Estimates for ideal, clean interfaces

At the surrogate r²SCAN+rVV10 level, a Fm-3m PtIn2(111)/P41212 TeO2(110) junction (remark: this method failed a lab check: work of separation) shows a W_sep of 0.62 J m-2.
At the surrogate r²SCAN+rVV10 level, a Pm-3m ZrRu(110)/Fm-3m NaI(100) junction (remark: this method failed a lab check: work of separation) shows a W_sep of 0.76 J m-2.
According to surrogate r²SCAN+rVV10, a Fm-3m LaMg3(100)/Pm-3m SrTl(100) junction has a W_sep of 1.81 J m-2.
At the surrogate r²SCAN+rVV10 level, a P63/mmc Ru(0001)/R-3m B6O(0001) junction (remark: this method failed a lab check: work of separation) shows a W_sep of 4.67 J m-2.
At the surrogate r²SCAN+rVV10 level, the TiSi2(111) (C54 type)–Hf(0001) interface (remark: this method has passed no lab check, and failed one on pairs that react) shows a W_sep of 3.56 J m-2.
According to surrogate r²SCAN+rVV10, a Pm-3m PdCu3(110)/P-3m1 Ag2F(01-11) junction has a W_sep of 1.95 J m-2.
At the surrogate r²SCAN+rVV10 level, R32 Ni3Se2(10-11) on P-3m1 SrMg2As2(10-11) (remark: this method failed a lab check: work of separation) shows a W_sep of 0.8 J m-2.
At the surrogate r²SCAN+rVV10 level, a P63/mmc TlInS2(0001)/F-43m GaP(111)B junction shows a W_sep of 0.45 J m-2.
At the surrogate r²SCAN+rVV10 level, P6/mmm TaB2(10-12) on Pnma Co2Si(100) shows a W_sep of 5.26 J m-2.
At the surrogate r²SCAN+rVV10 level, P-421c Pd4S(110) on P-3m1 SrMg2Sb2(10-11) (remark: this method failed a lab check: work of separation) shows a W_sep of 2.09 J m-2.
At the surrogate r²SCAN+rVV10 level, P63/mmc NiSb(0001) on Fd-3m Ge(100) (remark: this method failed a lab check: work of separation) shows a W_sep of 2.82 J m-2.
According to surrogate r²SCAN+rVV10, Pm-3m YPt3(111) on P4/mmm PdHg(110) has a W_sep of 2.51 J m-2.
At the surrogate r²SCAN+rVV10 level, a R-3c LaCuO3(11-20)/P63/mmc Ti3SiC2(0001) junction shows a W_sep of 7.57 J m-2.
At the surrogate r²SCAN+rVV10 level, P6/mmm LaCu2(0001) on I4/mmm TiAl3(101) shows a W_sep of 3.41 J m-2.
According to surrogate r²SCAN+rVV10, a P4/mbm V3B2(100)/Cmc21 Zn2PN3(100) junction (remark: this method failed a lab check: work of separation) has a W_sep of 2.83 J m-2.
At the surrogate r²SCAN+rVV10 level, R-3m Bi(01-12) on P63/m PrBr3(11-20) (remark: this method failed a lab check: work of separation) shows a W_sep of 0.2 J m-2.
According to surrogate r²SCAN+rVV10, a Fd-3m HfMo2(110)/R-3m B6O(01-12) junction (remark: this method failed a lab check: work of separation) has a W_sep of 4.21 J m-2.
At the surrogate r²SCAN+rVV10 level, a P4/nmm TaMoN(001)/Pm-3m PrB6(111) junction shows a W_sep of 1.48 J m-2.
At the surrogate r²SCAN+rVV10 level, Ir(001) on TaN-ended TaN(11−21) (ε-TaN structure) (remark: this method has passed no lab check, and failed one on pairs that react) shows a W_sep of 4.34 J m-2.
At the surrogate r²SCAN+rVV10 level, I4/m Ti5Te4(110) on Fm-3m HfC(100) shows a W_sep of 0.86 J m-2.
At the surrogate r²SCAN+rVV10 level, a Pm-3n Mo3Ga(111)/P41212 Ti5Si4(100) junction shows a W_sep of 4.89 J m-2.
At the surrogate r²SCAN+rVV10 level, a Pm-3m Ti3AlN(111)/C2/m Ni3Sn4(001) junction shows a W_sep of 3.07 J m-2.
At the surrogate r²SCAN+rVV10 level, a Pmc21 AlGaN2(100) [wurtzite (11-20)]/I41/a CaZnF4(001) junction shows a W_sep of 2.89 J m-2.
At the surrogate r²SCAN+rVV10 level, a P4/mmm TiAl(101)/Pa-3 PdAs2(111) junction shows a W_sep of 2.87 J m-2.
According to surrogate r²SCAN+rVV10, Pmn21 Te2SO7(010) on I41/amd ZrSiO4(110) has a W_sep of 0.33 J m-2.
At the surrogate r²SCAN+rVV10 level, a P63/mmc Ti3Al(10-10)/P4/mmm FePt(101) junction shows a W_sep of 4.78 J m-2.
At the surrogate r²SCAN+rVV10 level, a F-43m SiGe(110)/P-3m1 La2O2Se(0001) junction shows a W_sep of 0.94 J m-2.
At the surrogate r²SCAN+rVV10 level, a P4/nmm HfSiS(001)/P63/mmc V2GaC(0001) junction shows a W_sep of 2.85 J m-2.
According to surrogate r²SCAN+rVV10, the anti-CdI2-structured Ta2C(01−12)–La(111) interface (remark: this method has passed no lab check, and failed one on pairs that react) has a W_sep of 3 J m-2.
At the surrogate r²SCAN+rVV10 level, an Ia-3 La2O3(110)/Pnma CaSnO3(001) junction shows a W_sep of 1.5 J m-2.
According to surrogate r²SCAN+rVV10, a Pnma IrGe(001)/P63/mmc Ho(0001) junction has a W_sep of 3.95 J m-2.
According to surrogate r²SCAN+rVV10, a P63/mmc Cd(0001)/C2/c SrAl4O7(001) junction (remark: this method failed a lab check: work of separation) has a W_sep of 0.74 J m-2.